Surrogate-model predictions

We ran ML-estimated r²SCAN+rVV10 on P-1 Bi4O7(010) on Fm-3m Na2S(111) and found that its work of separation is 1.01 J/m².

When Pm-3m AuZn(110) on Fm-3m HfN(100) is calculated with ML-estimated r²SCAN+rVV10, the work of separation is 2.22 J/m².